Machine-learning estimates, not calculations

monoclinic ZrO2 (space group P21/c), nearest-neighbor pair of interstitial nitrogen and niobium replacing a zirconium atom
functional: estimated HSE06
binding energy of the pair in charge state +3: -0.24 eV

beta-Si3N4 (space group P63/m), complex of the Ba_Si substitutional defect and one S atom in place of a host N atom at nearest-neighbour separation
functional: ML-estimated HSE06
remark: shallow levels aren't counted
ε(+1/0) above the valence band maximum: 1.55 eV

h-BN (space group P63/mmc), complex of Al replacing a B atom and a Ca atom occupying a B site
functional: ML-HSE06
remark: shallow levels aren't counted
energy of the 0/-1 transition above the valence band top: 2.41 eV

monoclinic HfO2 (space group P21/c), Na at a site normally held by Hf as a nearest neighbour of Y occupying one Hf site
functional: ML-estimated HSE06
charge-conserving binding energy for Na_Hf(-3) + Y_Hf(-1) → Na_Hf–Y_Hf(-4): -0.56 eV

Hf0.5Zr0.5O2 in hafnia's polar orthorhombic form, with Hf and Zr in alternate (001) planes, Mg substituting for Hf as a nearest neighbour of one Si atom in place of a host O atom
functional: ML-HSE06
binding energy (positive if they attract) (Fermi level at the host's own trapped hole's level): 1.93 eV

diamond-cubic Ge (space group Fd-3m), P substituting for Ge directly beside an extra Fe atom between lattice sites
functional: ML-HSE06
binding energy (positive if they attract) (Fermi level at mid-gap): -0.04 eV

hafnon, HfSiO4, Mg_Hf-Y_Hf pair
functional: ML-estimated HSE06
remark: shallow levels aren't counted
thermodynamic charge transition level (+1/0) from the valence band: 0.21 eV

α-quartz SiO2, complex of a Be_Si substitution and Ga in place of one Si atom
functional: estimated HSE06
remark: shallow levels aren't counted
position of the -2/-3 level above the VBM: 4.79 eV